# Neural-network predictions for real and hypothetical materials (not first-principles results)

Calculations on Ag3La2O18Y9 (space group C2) with ML-HSE yield an electronic permittivity of 3.82. With ML-HSE06, on the structure from r2SCAN+U, we obtain for Au3In2O12SbTe2 (space group R3) an electronic permittivity in HSE06 of 4.74. Calculations on Cs2F7Te (space group C2/c) with ML-r2SCANh yield an electronic permittivity of 2.26. Calculations on CuMgF4 (space group P-6) with ML-HSE yield an electronic permittivity of 2.25. Calculations on Cl14PuRb6V2 (space group I4/mmm) with ML-r2SCAN+rVV10 and HSE06 yield an electronic permittivity of 2.77. With ML-r2SCAN+U and HSE06, we obtain for AgO4SrV (space group I4mm) an electronic permittivity of 4.60. Calculations on KLiMn2O5 (space group P21/c) with ML-r²SCAN yield an electronic permittivity of 4.86. Calculations on CrO32Zr15 (space group P1) with ML-r²SCAN yield an electronic permittivity of 5.18. Calculations on Hf2N2S (space group P-3m1) with ML-r2SCANh yield an electronic permittivity of 7.54. With ML-HSE06, on the structure from r2SCAN+U, we obtain for GeNi4O28Re4Te2Ti (space group Cc) an electronic permittivity of 3.68. With ML-r²SCAN, we obtain for Eu2Ge3O8 (space group C2/m) an electronic permittivity of 4.35. Calculations on Ba2S4Si (space group P2_1/c) with ML-r2SCAN and r2SCAN+rVV10 yield an electronic permittivity of 4.58. Calculations on MgNd2O6Zr (space group Ibca) with ML-HSE yield an electronic permittivity of 3.81. With ML-HSE, we obtain for KSmTe2 (space group R-3m) an electronic permittivity of 5.87. Calculations on Ac2CdS4 (space group Fd-3m) with ML-HSE yield an electronic permittivity of 4.88. Calculations on AlNb3O9 (space group C2/c) with ML-r2SCANh yield an electronic permittivity of 3.09.